| formula | space group | theory | result |
|---|---|---|---|
| La$_3$V$_2$Zn$_8$Rh | P4$_2$/mcm, No. 132 | ML-r²SCAN | ħω_p 2.01 eV |
| Y2MnBBi | P-1 | ML-r²SCAN | ħω_p 1.60 eV |
| Ni$_8$PtB$_2$ | C2/m, No. 12 | ML-r²SCAN | ħω_p 3.53 eV |
| Ag$_2$RhO$_4$ | C2/m, No. 12 | ML-r²SCAN | ħω_p 1.94 eV |
| CaNiAl$_3$ | P2$_1$/m, No. 11 | ML-r²SCAN | ħω_p 4.54 eV |
| Sr$_2$Ca$_3$Sc$_4$Bi$_4$O$_8$ | P2$_1$/c, No. 14 | ML-r²SCAN, from the Fermi surface | mean intraband plasma frequency 3.54 eV |
| Au6GaSb2 | C2/m | ML-r²SCAN | ħω_p 5.39 eV |
| IrPd4Zn5 | P-3m1 | ML-r²SCAN | ħω_p 5.48 eV |
| HfRhPt | P$\bar{3}$m1, No. 164 | ML-r²SCAN | ħω_p 3.94 eV |
| EuBi$_3$Sb$_2$As | I4mm, No. 107 | ML-r²SCAN+rVV10 | ħω_p 3.13 eV |
| YbPt2 | P6/mmm | ML-r²SCAN | ħω_p 3.25 eV |
| Mg6Ag3Zn | P21/m | ML-r²SCAN | ħω_p 6.02 eV |